Estimates, from a fitted model

For each compound: ML-estimated lattice constant c [Å]; ML-estimated bulk modulus K [gigapascals]; ML-estimated formation enthalpy [eV per atom]
VTaO (space group P4/nmm): 7.36 245 -1.52
CsLu3Br10 (space group P63mc): 11.96 15.2 -2.12
K2Pd12Ga7 (space group P-6): 4.882 115 -0.57
CsScS2 (space group R-3m): 23.60 51 -2.02
MgCo2Si9 (space group P6/mmm): 8.11 126 -0.22
Zn0.16Cu0.84S (space group P63mc): 13.41 89 -0.37
NdAlAs2 (space group I41/amd): 10.22 78 -1.10
MnSn2(CO)6 (space group P-3): 7.55 26.2 -0.79
Zn0.24Pt1.76 (space group P4/mmm): 4.986 256 -0.13
CeAl2Ge1.98Ti0.02 (space group P-3m1): 7.38 75 -0.53
Sb2TeS2 (space group R3m): 26.57 35.9 -0.28
Li3Ca0.1Sr0.9MnN3 (space group R-3): 10.73 75 -0.73
B2BiO2 (space group I4/mmm): 11.36 32.2 -1.60
Zn3GaPO7 (space group P-6): 6.41 111 -2.17
SrAl2Pd3 (space group P6/mmm): 4.455 106 -0.84
Li8Zn2Si3 (space group R3c): 14.52 39.1 -0.28
As1.7Yb0.3Te2Se (space group R-3m): 30.84 43.8 -0.29
Pr0.96Nd0.04MnPO (space group P4/nmm): 9.26 83 -2.11
Fe10Cu4Sn (space group R3m): 7.45 135 0.05
Pr2Mn3Au9P7 (space group P-6): 4.873 107 -0.47
NaTa(TiO3)3 (space group P-6c2): 10.22 118 -3.10
BaGaSn (space group P63/mmc): 8.38 39.8 -0.61
Sr2NiF6 (space group P-3m1): 8.03 76 -3.53
KSmTe2 (space group R-3m): 25.81 28.6 -1.60